| Crystal | Space group | System | Theory | Energy of hydrogen adsorption with the Heyd–Scuseria–Ernzerhof (HSE06) functional [eV] |
|---|---|---|---|---|
| orthorhombic Ca2TiB6C18 | Amm2, no. 38 | (001) slab | an ML model of the study of adsorption in HSE06 (starting from r2SCAN's structures) | -0.32 |